None of the values below was calculated or measured; each is a machine-learned estimate of what the named method would yield. Some random noise has been added.

Density functional theory with estimated r2SCAN+rVV10 puts the relaxed adhesion energy (work per area to split the interface, minimized over which surface keeps the impurity) for Na(110) in contact with polar orthorhombic hafnia-type ZrO2(210) across an interface containing 10.3 Cl atoms per square nanometre (remark: this method failed a lab check: a work of adhesion's change between two substrates) at 1.1 J/m².
[estimated HSE06] The capture energy (drop in energy on adding one neutral interstitial to the neutral cluster) for the defect in germanium made by adding an extra vanadium atom between lattice sites to a cluster of three N substituted next to a vacancy is 3.7 eV.
Going by estimated HSE06, the pair stabilization energy (energy saved by combining two neutral defects into a neutral complex) for the Se_Ge substitutional defect as a nearest neighbour of W on the Ge sublattice in SiGe should be 1.5 eV.
In estimated HSE06, the binding energy (energy released when two neutral defects form a neutral pair) associated with a complex of an extra O atom between lattice sites and an extra Mn atom between lattice sites at nearest-neighbour separation in Ge (Fd-3m) is 0.80 eV.
If estimated HSE06 is used for a complex of the Sc_i defect and substitutional Sc on the Ge site at nearest-neighbour separation in SiGe (F-43m), the resulting pair binding strength (energy by which the neutral pair lies below its separate neutral constituents) is 2.5 eV.
For Na substituting for Si as a nearest neighbour of an interstitial W atom in zircon, ZrSiO4, estimated HSE06 gives the binding energy (cost of moving the two defects far apart, all species neutral) as 9.7 eV.
Method: estimated r2SCAN; property: interfacial dopant segregation energy; structure: Te substituting for Si where Y3Au2 (relaxed from COD 2018283) meets Si(001) (remark: an idealized interface); value: about -2.8 eV.
In the estimated r2SCAN description of the Bi_Ge substitutional defect located at the Ge(110)/Ti3Au boundary (remark: an idealized interface), the segregation energy per atom (most stable interface position minus a position inside the semiconductor) is about -1.38 eV.
In this work, the segregation energy (best interface site versus semiconductor bulk, negative values favour pile-up) for a single S interstitial at the interface of Re on SiGe(001) (remark: an idealized interface) at the estimated r2SCAN level is -3.4 eV.
Our estimated r2SCAN+rVV10 estimate of the work of separation (relaxed separated slabs minus the joined interface, per unit area, with the impurity on its preferred side) for the Sr(111)/anti-CdI2-type Ta2C(01-11) stack with O at 3/4 monolayer coverage between the layers (remark: this method has passed no lab check, and failed one on pairs that react) is 1.4 J/m².
The estimated HSE06 result for the pair dissociation energy (energy needed to split the neutral pair into isolated neutral defects) of the Ca_B substitutional defect next to an extra Mo atom between lattice sites in cubic BN is 5.5 eV.
This section concerns the Sc2Pt (relaxed from COD 2106085)/Si(111) interface with an extra S atom between lattice sites (remark: an idealized interface), whose dopant segregation energy (best interface site relative to the semiconductor interior, negative if the interface is preferred) in estimated r2SCAN is -3.6 eV.
For a system consisting of an interstitial Co atom at the buried interface of Er-covered Si(111) (remark: an idealized interface), the estimated r2SCAN solute segregation energy (energy with the dopant at its preferred interface site less that with it in the semiconductor) is -1.6 eV.
The entry for one Au atom in an interstitial position immediately neighbouring As occupying one S site in ZnS records the estimated HSE06 binding energy (cost of moving the two defects far apart, all species neutral) as 1.9 eV.
At the estimated HSE06 level, the pair stabilization energy (energy saved by combining two neutral defects into a neutral complex) for the nearest-neighbour configuration of an extra Ru atom between lattice sites and the Sr-on-In substitution in InGaAs2 is about 1.7 eV.
Using estimated r2SCAN, we find that the minimum segregation energy (interface minus semiconductor interior, at the most favourable site) for interstitial Mn at the interface of Ir2Si (Co2Si type) on Ge(111) (remark: an idealized interface) is -2.9 eV.
The pair binding energy (neutral charge states, negative if unbound) that estimated HSE06 assigns to one Se atom in place of a host O atom paired with Li at an interstitial site at nearest-neighbour distance in polar orthorhombic HfO2 is about -0.1 eV.
[estimated r2SCAN] The segregation energy per dopant atom for one Hf atom in an interstitial position where Lu meets Si(001) (remark: an idealized interface) is -3.0 eV.
